A fitted model's guesses for possibly hypothetical materials (not first-principles results):

- Cs₂NaAs₂PO₉(110) surface in Pccn: ML-r2SCAN+rVV10 ionization energy 5.88 eV
- a-As₀.₄₆Te₀.₂₃Se₀.₁₇S₀.₁₄: ML-r2SCAN with HSE06's shift (remark: a learned potential made the glass; this method failed a lab check) estimated Tauc band gap 1.07 eV
- PbCu₂O₃ in C2/c: ML-r2SCAN+U electron effective mass 1.17 m₀
- PrGeBi in Cmcm: ML-r2SCAN+rVV10, quasi-harmonic to first order average linear CTE at 300 K (r2SCAN) 12.7 ×10⁻⁶ K⁻¹
- CH₃EuO₇S(112) surface in P4₁: ML-r2SCAN+rVV10 γ_surf 0.55 J/m2
- Y₂Se₃ (diyttrium triselenide) in Fddd, yttrium-site zirconium: ML-r2SCAN+rVV10 with HSE06 band edges (remark: further charges may be stable) (0/+) charge transition level above the VBM 1.81 eV
- Ca₃Ag₂Ge₄ in C2/m: ML-r²SCAN G 32.6 GPa
- CsLiBr2 in P4/nmm: ML-HSE06 estimated band gap 5.58 eV
- Sr₃Mg₂Al₆Ge₂P₁₂ in Ama2, (Sr_Al + Al_Sr) defect complex, charge: 0: ML-r2SCAN+rVV10 swap energy ΔE_swap for two nearby atoms 2.98 eV
- PbInCl3 in Pnma: ML-r2SCAN+rVV10 mh* 1.47 m₀
- Rb₅NaBi₂PAu₃ in Pbcm: ML-HSE06 estimated band gap 1.25 eV
- PtP₂(100)/BaWO₄(001): ML-r2SCAN+rVV10 with HSE06 band edges barrier height for holes going from PtP₂ to BaWO₄ 3.58 eV
- NbAl3TeO9 in P63/mmc, (10-10) surface, from the bulk band edges: ML-r²SCAN ionization energy 6.44 eV
- P (elemental phosphorus) in R3̄m, dilute limit of Cu doping: ML-r2SCAN+rVV10 ΔH_sol (elemental solute reference) 0.88 eV
- Sc2SiO in I41md: ML-PBEsol + SOC ρ(300 K) 62 uOhm cm
- FeCoGe2 in P-31m, (10-11) surface: ML-RPBE RPBE-calculated oxygen adsorption energy ΔE_O* 0.36 eV
- Sb₂Si₄As in Imm2: ML-HSE06 estimated band gap 0.10 eV
- In₀.₁₈₇₅Al₀.₆₈₇₅Ga₀.₁₂₅N/In₀.₁₂₅Al₀.₆₂₅Ga₀.₂₅N heterojunction, pseudomorphic on Cd₀.₀₆₂₅Zn₀.₉₃₇₅O(0001): ML-HSE06 + SOC (remark: this method failed a lab check) barrier height for holes going from In₀.₁₈₇₅Al₀.₆₈₇₅Ga₀.₁₂₅N to In₀.₁₂₅Al₀.₆₂₅Ga₀.₂₅N -0.04 eV
- InBO₃ (indium(III) borate) in R3̄c, oxygen-site nitrogen: ML-HSE06 (remark: further charges may be stable) (−/0) charge transition level above the VBM 2.84 eV
- Mg₃Si₆Ag₃Ge₈Sb₄ in P3̄m1: ML-r2SCAN+rVV10 estimated band gap 0.00 eV
- PaTaO₅ in C2/c: ML-r²SCAN high-frequency dielectric constant ε∞ (r2SCAN) 4.99
- As₂Pd₃Se₄S₂ in P1: ML-r2SCAN, quasi-harmonic to first order average linear CTE at 300 K (r2SCAN) 9.9 ×10⁻⁶ K⁻¹
- Ag₈CuMg₁₅Ga₇SnSe₃₂(101̄) surface in P1: ML-r²SCAN γ_surf 0.47 J/m2
- C₄H₁₀N₄O₂ in C2/c: ML-r2SCAN+rVV10 electron effective mass 3.9 m₀
- NdMgAlGeTe₂ in R3̄m: ML-r²SCAN low-frequency dielectric constant 18.6
- amorphous Si49Ta26Al25 oxide: ML-r²SCAN (remark: a learned potential made the glass) estimated bandgap energy with band tails included 3.77 eV
- GaSb₀.₅As₀.₅/In₀.₅Al₀.₂₅Ga₀.₂₅As heterojunction, pseudomorphic on GaAs₀.₅₆₂₅Sb₀.₄₃₇₅(110): ML-HSE06 + SOC (remark: this method failed a lab check) barrier height for holes going from GaAs₀.₅Sb₀.₅ to In₀.₅Al₀.₂₅Ga₀.₂₅As 0.53 eV
- IrSn/InAlP₂(001): ML-r²SCAN interfacial energy per unit area (γ_int) 0.69 J/m2
- Ca₂ZnS₃ in Cc, T = 300 K: ML-r²SCAN lattice thermal conductivity without isotope scattering 2.47 W/(m·K)
- ordered In₀.₇₅Al₀.₂₅N in Pmn2₁, neutral nitrogen monovacancy, μ_N at the N-rich limit: ML-r²SCAN formation energy 1.33 eV
- EuCuOS in P4/nmm, (102) surface: ML-r²SCAN γ_surf 0.66 J/m2
- KDySe2 in R-3m, (0001) surface, from the bulk band edges: ML-HSE06 (remark: 4f levels left out) ionization energy 2.20 eV